Properties predicted by machine learning

## K4Ca4Zr3C3O18 (R3)
ML-HSE06 results
electronic dielectric constant: 2.95

## FeZrTaO<sub>6</sub> (P4<sub>2</sub>nm)
ML-r2SCAN+U and HSE06 results
electronic dielectric constant: 4.98

## TiSn<sub>2</sub>SiO<sub>6</sub> (Cc)
ML-r2SCAN results
r2SCAN high-frequency relative permittivity: 5.10

## BaLa6O4(AsO4)4 (P-1)
ML-HSE06 results
electronic dielectric constant: 3.45

## Cs<sub>2</sub>Li<sub>2</sub>IrO<sub>4</sub> (C2/m)
ML-r2SCAN and HSE06 results
electronic dielectric constant: 3.77

## Ba2Mn2O4Se (Pnma)
ML-HSE06 results
electronic dielectric constant: 4.45

## Pb2HfS4 (Pbam)
ML-HSEsol results
electronic dielectric constant: 8.0

## YbPO4 (I41/a)
ML-r2SCAN results
electronic dielectric constant: 3.76

## Ca5In6O14 (P21/c)
ML-r2SCAN results
electronic dielectric constant: 4.03

## CaMgS<sub>2</sub> (Pmmn)
ML-r2SCAN and r2SCAN+rVV10 results
electronic dielectric constant: 4.87

## Ca3Mg2S2N2 (R-3m)
ML-HSE06 results
electronic dielectric constant: 4.87

## HgIn<sub>2</sub>O<sub>4</sub> (Fd-3m)
ML-r2SCAN results
r2SCAN high-frequency relative permittivity: 5.26

## NaGaGeTe<sub>2</sub>S<sub>2</sub> (I-42d)
ML-r2SCAN results
electronic dielectric constant: 6.17

## Ga<sub>8</sub>Zr<sub>5</sub>O<sub>22</sub> (Amm2)
ML-r2SCAN0 results
electronic dielectric constant: 3.55

## SnTeRu<sub>2</sub>S<sub>2</sub> (P2<sub>1</sub>/m)
ML-r2SCAN results
r2SCAN high-frequency relative permittivity: 21.5

## ordered Mg<sub>0.5</sub>Cd<sub>0.5</sub>Se (Pmc2<sub>1</sub>)
ML-r2SCAN results
electronic dielectric constant: 5.08